Estimates for ideal, clean interfaces

Within estimated r²SCAN+rVV10, I4/mmm NbPd3(001) on I4/mmm SrGa4(103) is found to have a work of separation of 2.8 J/m2. Within estimated r²SCAN+rVV10, orthorhombic YGe (010)/rhombohedral As (0001) is found to have a work of separation of 1.17 J/m2. Within estimated r²SCAN+rVV10, rhombohedral CaPdF6 (01-12)/orthorhombic BiTaO4 (100) is found to have a work of separation of 0.89 J/m2. Within estimated r²SCAN+rVV10, tetragonal Nb5Ge3 (101)/tetragonal TaO2 (100) is found to have a work of separation of 2.41 J/m2. cubic Rh (100)/cubic GaP (111)A was studied in estimated r²SCAN+rVV10 (remark: this method failed a lab check: work of separation), where its work of separation equals 3.17 J/m2. cubic Rh (111)/orthorhombic ZrGe (001) was studied in estimated r²SCAN+rVV10, where its work of separation equals 3.78 J/m2. cubic LaSn3 (100)/trigonal CaIr2P2 (10-10) was studied in estimated r²SCAN+rVV10 (remark: this method failed a lab check: work of separation), where its work of separation equals 1.91 J/m2. cubic NdSe (100)/cubic NbN (100) was studied in estimated r²SCAN+rVV10, where its work of separation equals 1.33 J/m2. Within estimated r²SCAN+rVV10, cubic ZnTe (100)/cubic CsAu (100) is found to have a work of separation of 1.19 J/m2. cubic TiN (100)/orthorhombic FeAl3Si2 (001) was studied in estimated r²SCAN+rVV10, where its work of separation equals 2.14 J/m2. Within estimated r²SCAN+rVV10, Re(0001) on HfO2(−111) (baddeleyite structure) (remark: this method failed a lab check: a work of adhesion's change between two substrates) is found to have a work of separation of 1.55 J/m2. Within estimated r²SCAN+rVV10, cubic Cu (100)/orthorhombic BaNb2O6 (001) (remark: this method failed a lab check: work of separation) is found to have a work of separation of 1.14 J/m2. tetragonal Sn (110)/orthorhombic YCuS2 (100) was studied in estimated r²SCAN+rVV10 (remark: this method failed a lab check: work of separation), where its work of separation equals 0.59 J/m2. Pm-3m HoTl(100) on Pca21 PtGeSe(010) was studied in estimated r²SCAN+rVV10 (remark: this method failed a lab check: work of separation), where its work of separation equals 2.75 J/m2. Cmcm CrB(111) on I4/mmm In(110) was studied in estimated r²SCAN+rVV10, where its work of separation equals 1.96 J/m2. Within estimated r²SCAN+rVV10, Fm-3m Cu(110) on P63/mmc NiSb(10-11) is found to have a work of separation of 2.78 J/m2. Within estimated r²SCAN+rVV10, tetragonal zirconia-type ZrO2 (001) covered by Ti (0001) (remark: this method failed a lab check: a work of adhesion's change between two substrates) is found to have a work of separation of 3.42 J/m2. cubic Cu (100)/orthorhombic NiB (111) was studied in estimated r²SCAN+rVV10, where its work of separation equals 3.47 J/m2. Within estimated r²SCAN+rVV10, P42/mnm MoO2(100) on Pm-3m YZn(110) is found to have a work of separation of 2.96 J/m2. orthorhombic TiGe2 (010)/orthorhombic MgB4 (100) was studied in estimated r²SCAN+rVV10 (remark: this method failed a lab check: work of separation), where its work of separation equals 1.42 J/m2. Within estimated r²SCAN+rVV10, Pnma IrSi(011) on I4/m Nb5Te4(100) is found to have a work of separation of 1.33 J/m2. Within estimated r²SCAN+rVV10, Zr-terminated SrZrO3 (010) covered by Ta (110) (remark: this method failed a lab check: a work of adhesion's change between two substrates) is found to have a work of separation of 1.98 J/m2. P-6m2 WC(10-11) on Cmcm Fe3Al2Si4(010) was studied in estimated r²SCAN+rVV10, where its work of separation equals 3.98 J/m2. P-6m2 TaN(10-10) on Pm-3m NbIr3(111) was studied in estimated r²SCAN+rVV10, where its work of separation equals 2.59 J/m2.